Machine-learning estimates, not calculations

surrogate r²SCAN+rVV10 predicts that P42/mnm ZnF2(110) on F-43m BAs(110) has a separation work of 0.65 J m-2.